Estimates, from a fitted model

For each compound: ML-estimated forbidden gap [eV]; ML-estimated volume per atom [Å³/atom]; ML-estimated Debye temperature θ_D [K]; ML-estimated heat conductivity [W/(cm K)]
lutetium(III) selenide (Lu₂Se₃): 2.4 27 220 0.031
In₀.₅₃Ga₀.₃₇Al₀.₁As₀.₇₅P₀.₂₅: 1.3 25 290 0.041
Sn₁.₀₃Te₀.₉₈Se₀.₀₂: 0.22 32 200 0.029
K₂Sn₁.₉Hg₃Ge₀.₁S₈: 2.5 27 160 0.0059
Cu₂Ga₀.₀₅Ge₀.₉₅S₃: 1.7 18.7 320 0.020
Cd₀.₁₅Zn₀.₈₅O: 2.8 12.6 390 0.11
Cs2ZnCoGe2Se7: 1.9 30 170 0.0072
YHO₂ (I4₁/amd): 5.9 11.2 470 0.053
Zr₀.₉₆Y₀.₀₄O₁.₉₁: 5.4 11.5 570 0.051
YbRb₃I₆: 2.4 48 110 0.0063
CuCe₂SbO₅: 2.2 14.6 340 0.018
Cs2Ce4TmCu2Te9: 1.1 35 150 0.0063
BiTbAs₂O₈: 3.7 13.5 370 0.021
In4Ge3Se12 (R3c): 1.8 27 180 0.009
Li₀.₉₄Na₀.₀₆PS₃: 2.7 21 260 0.019
Rb₃In₀.₄Y₀.₆F₆ (I4/mmm): 8.1 20 250 0.011
CsSmCdSe₂.₉O₀.₁: 2.5 31 160 0.0072
Al0.9Ga0.1As0.44Sb0.56: 1.5 26 320 0.09
KSbS₁.₉Mo₀.₁O₈: 3.1 14.5 280 0.019
Pb₀.₃Ge₀.₆Se₀.₄Te₀.₇: 0.67 29 160 0.0049
HoIn₃S₆: 1.2 22 270 0.012
Al0.14Cd0.9Te0.86Sb0.1: 1.4 32 170 0.011
Cu0.31Ag0.69InTe2: 0.9 32 170 0.014
FeSbIO₂: 2.1 21 200 0.018